Estimated by a model fitted to DFT

ML-predicted HSE06 predicts that one Pd atom in place of a host Si atom in the first coordination shell of one H atom in an interstitial position in 4H-SiC (remark: shallow levels aren't counted) has a thermodynamic charge transition level (+1/0) from the valence band of 0.43 eV.
surrogate HSE06 predicts that Ta on Hf's site next to Ti on Hf's site in monoclinic HfO2 (remark: shallow levels aren't counted) has a E(+1/0) − E_VBM of 3.48 eV.